## KVO₂F₂ (P2₁), N(O) defect
ML-r2SCAN with HSE06 band edges results
remark: further charges may be stable
(0/1+) donor level above the valence band: 1.51 eV

## MgNb₂O₆ (C2/m), Dy(Mg) defect
ML-hybrid DFT (HSE06) results
remark: further charges may be stable; 4f levels left out
(0/1+) donor level above the valence band: 4.30 eV

## BiRuSe (P2₁/c), Hᵢ defect
ML-hybrid DFT (HSE06) results
remark: further charges may be stable
(0/1+) donor level above the valence band: 0.92 eV

## CaTaMn2FeO8 (Pc), Mn on Ca's site
ML-r2SCAN with HSE06 band edges results
remark: further charges may be stable
(0/1+) donor level above the valence band: 1.06 eV

## Cd(HF)(AsF6)2 (P21/c), Eu on Cd's site
ML-r2SCAN with HSE06 band edges results
remark: further charges may be stable
(0/1+) donor level above the valence band: 4.14 eV

## AlVO4 (P-1), interstitial Li
ML-r2SCAN with HSE06 band edges results
remark: further charges may be stable
(0/1+) donor level above the valence band: 3.48 eV

## Hg₃ZnS₄ (P-43m), P(S) defect
ML-r2SCAN+rVV10 with HSE06 band edges results
remark: further charges may be stable
(0/1+) donor level above the valence band: 0.40 eV

## CuAl2AsSe2 (I-4m2), Se on As's site
ML-hybrid DFT (HSE06) results
remark: further charges may be stable
(0/1+) donor level above the valence band: 1.77 eV